Calculated results with some random noise added

diamond, N-on-C substitution with B occupying one C site as its nearest neighbour / approximate HSE06 / binding energy for B_C(-1) + N_C(+1) → B_C–N_C(0): 2.15 eV
SiC, interstitial Ga atom in charge state +1, 4H / approximate r2SCAN / diffusion barrier (within the (0 0 1) plane): 2 eV
quartz-type GeO2, Hf substituting for Ge and a vacancy left by a missing O atom on neighbouring sites / approximate HSE06 / pair binding energy (Hf_Ge(0) + v_O(0) → Hf_Ge–v_O(0)): -0.58 eV
hexagonal GaN, C_N-C_N pair / approximate HSE06 (remark: C_N–C_N(+4) may not be converged; the host may rearrange around C_N–C_N(+4); the host may rearrange around C_N(+3)) / binding energy (positive if they attract) (C_N(+1) + C_N(+3) → C_N–C_N(+4)): 3.01 eV
Al2O3, La atom at an interstitial site in the +3 charge state, corundum / approximate HSE06 (remark: r2SCAN's barrier changed by -0.49 eV from the smaller supercell to the larger, so it may not be converged in the cell's size; In r2SCAN a form with the displaced host atom further from the guest, or the host further rearranged, lies up to 0.6 eV below the lowest compact form) / diffusion barrier (in all three dimensions): 4.24 eV
monoclinic HfO2, nearest-neighbor pair of an extra, interstitial Li atom and In in place of one Hf atom / approximate HSE06 / transition level above valence band (+1/0): 0.07 eV
monoclinic ZrO2, nearest-neighbor pair of lanthanum on the zirconium site and calcium substituting for zirconium / approximate HSE06 (remark: the host may rearrange around Ca_Zr–La_Zr(0); the host may rearrange around Ca_Zr(0)) / binding energy of the neutral pair: 0.39 eV
beta-Ga2O3, S on O's site next to a vacancy of O / approximate HSE06 / neutral binding energy: 0.09 eV
Hf0.5Zr0.5O2 in hafnia's polar orthorhombic form, with Hf and Zr in alternate (001) planes, first-neighbour pair formed by a vacancy left by a missing O atom and one Si atom in place of a host Hf atom / approximate HSE06 / binding energy of the neutral pair: 0.27 eV
SnO2 [P42/mnm], C on interstitial sites carrying total charge +4, rutile / approximate HSE06 / long-range migration barrier (along [0 0 1]): 1.23 eV
α-quartz SiO2 [P3221], one Li atom in an interstitial position next to one N atom in place of a host O atom / approximate HSE06 / transition level above valence band (+1/0): 1.77 eV
rhombohedral LaAlO3, Sr-on-La substitution directly beside the O monovacancy / approximate HSE06 / 0/-1 level, VBM-referenced: 4.03 eV